Estimates from a network trained on simulations.

crystal & method & remark & predicted Tauc optical gap [eV] \\
\hline
amorphous Zr$_{0.69}$Y$_{0.31}$O$_{0.67}$N$_{0.78}$ & ML-r2SCAN with HSE06's shift & a learned potential made the glass; this method failed a lab check & 3.0 \\
amorphous Se$_{62}$In$_{21}$Sb$_{17}$ & ML-r2SCAN with HSE06's shift & a learned potential made the glass; this method failed a lab check & 1.4 \\
amorphous Nb$_{2}$O$_{5}$-Al$_{2}$O$_{3}$-Bi$_{2}$O$_{3}$ (35 mol% Al$_{2}$O$_{3}$ and 12 mol% Bi$_{2}$O$_{3}$, balance Nb$_{2}$O$_{5}$) & ML-r2SCAN with HSE06's shift & a learned potential made the glass; this method failed a lab check & 4.2 \\
amorphous Al93Ti5Hf2 oxide & ML-r2SCAN with HSE06's shift & a learned potential made the glass; this method failed a lab check & 4.4 \\
amorphous Te$_{85}$P$_{15}$ & ML-r2SCAN with HSE06's shift & a learned potential made the glass; this method failed a lab check & 0.5 \\
amorphous As43Sb29Se28 & ML-r2SCAN with HSE06's shift & a learned potential made the glass; this method failed a lab check & 0.7 \\
amorphous La$_{2}$O$_{3}$-HfO$_{2}$-BaO (29.9 mol% La$_{2}$O$_{3}$ and 23.4 mol% BaO, balance HfO$_{2}$) & ML-r2SCAN with HSE06's shift & a learned potential made the glass; this method failed a lab check & 5.2 \\
amorphous Zr53Hf30Y11Ti6 oxide & ML-r2SCAN with HSE06's shift & a learned potential made the glass; this method failed a lab check & 4.7 \\
amorphous Zr74Fe26 oxide & ML-r2SCAN with HSE06's shift & a learned potential made the glass; this method failed a lab check & 4.4 \\
amorphous HfO$_{2}$-ZrO$_{2}$-La$_{2}$O$_{3}$-Ta$_{2}$O$_{5}$ (30.3 mol% ZrO$_{2}$, 10.9 mol% La$_{2}$O$_{3}$ and 10.3 mol% Ta$_{2}$O$_{5}$, balance HfO$_{2}$) & ML-r2SCAN with HSE06's shift & a learned potential made the glass; this method failed a lab check & 5.1 \\
amorphous Al55Fe45 oxynitride with 34% N & ML-r2SCAN with HSE06's shift & a learned potential made the glass; this method failed a lab check & 3.6 \\
amorphous Y$_{2}$O$_{3}$-SiO$_{2}$-HfO$_{2}$ (33.3 mol% SiO$_{2}$ and 21.7 mol% HfO$_{2}$, balance Y$_{2}$O$_{3}$) & ML-r2SCAN with HSE06's shift & a learned potential made the glass; this method failed a lab check & 5.8 \\
amorphous Ta$_{2}$O$_{5}$-Bi$_{2}$O$_{3}$-TiO$_{2}$ (27.9 mol% Bi$_{2}$O$_{3}$ and 7.7 mol% TiO$_{2}$, balance Ta$_{2}$O$_{5}$) & ML-r2SCAN with HSE06's shift & a learned potential made the glass; this method failed a lab check & 4.2 \\
amorphous Al$_{2}$O$_{3}$-TiO$_{2}$ (34.7 mol% TiO$_{2}$, balance Al$_{2}$O$_{3}$) & ML-r2SCAN with HSE06's shift & a learned potential made the glass; this method failed a lab check & 4.3 \\
amorphous Ta$_{2}$O$_{5}$-SiO$_{2}$-La$_{2}$O$_{3}$ (36.9 mol% Ta$_{2}$O$_{5}$ and 5 mol% La$_{2}$O$_{3}$, balance SiO$_{2}$) & ML-r2SCAN with HSE06's shift & a learned potential made the glass; this method failed a lab check & 5.0 \\
amorphous Hf89Ti11 oxide & ML-r2SCAN with HSE06's shift & a learned potential made the glass; this method failed a lab check & 4.4 \\
amorphous S$_{47}$Ge$_{31}$Ga$_{22}$ & ML-r2SCAN with HSE06's shift & a learned potential made the glass; this method failed a lab check & 1.0 \\
amorphous La$_{2}$O$_{3}$-Ta$_{2}$O$_{5}$ (48 mol% Ta$_{2}$O$_{5}$, balance La$_{2}$O$_{3}$) & ML-r2SCAN with HSE06's shift & a learned potential made the glass; this method failed a lab check & 5.1 \\
amorphous Se$_{43}$Hf$_{32}$W$_{25}$ & ML-r2SCAN with HSE06's shift & a learned potential made the glass; this method failed a lab check & 2.4 \\
amorphous Ti59Ir22La19 oxide & ML-r2SCAN with HSE06's shift & a learned potential made the glass; this method failed a lab check & 3.8 \\
amorphous Al81Y19 oxide & ML-r2SCAN with HSE06's shift & a learned potential made the glass; this method failed a lab check & 5.8 \\
amorphous HfO$_{2}$-BaO (27 mol% BaO, balance HfO$_{2}$) & ML-r2SCAN with HSE06's shift & a learned potential made the glass; this method failed a lab check & 5.5 \\
amorphous Nb$_{2}$O$_{5}$/Na$_{2}$O-doped SiO$_{2}$ (11.5 mol% Nb$_{2}$O$_{5}$ and 9.7 mol% Na$_{2}$O) & ML-r2SCAN with HSE06's shift & a learned potential made the glass; this method failed a lab check & 4.8 \\
amorphous B67Sn33 oxide & ML-r2SCAN with HSE06's shift & a learned potential made the glass; this method failed a lab check & 4.2 \\